Estimates for ideal, clean interfaces

ML-predicted r²SCAN+rVV10 predicts that a NdSe(100)/CuAu3(100) stack has a work of separation of 1.9 J/m².
ML-predicted r²SCAN+rVV10 predicts that I4/mmm TiH2(112) on P-3m1 Tm2O2S(01-11) (remark: this method failed a lab check: work of separation) has a work of separation of 1.7 J/m².
ML-predicted r²SCAN+rVV10 predicts that a Dy(10-10)/hexagonal BN(0001) stack (remark: this method failed a lab check: work of separation) has a work of separation of 0.7 J/m².
ML-predicted r²SCAN+rVV10 gives P6/mmm NbAu2(11-20) on P63/mmc Hf(10-11) a work of separation of 4.3 J/m².
ML-predicted r²SCAN+rVV10 predicts that an YPd3(110)/MoO3(100) stack (remark: this method failed a lab check: work of separation) has a work of separation of 2.4 J/m².
ML-predicted r²SCAN+rVV10 predicts that a CuAu(110)/WB2(0001) stack has a work of separation of 4.2 J/m².
ML-predicted r²SCAN+rVV10 gives a Ta(110)/NaTaO3(001) (orthorhombic perovskite structure) stack (remark: this method failed a lab check: a work of adhesion's change between two substrates) a work of separation of 2 J/m².
ML-predicted r²SCAN+rVV10 gives a TiSb2(101)/CaF2(111) stack (remark: this method failed a lab check: work of separation) a work of separation of 0.7 J/m².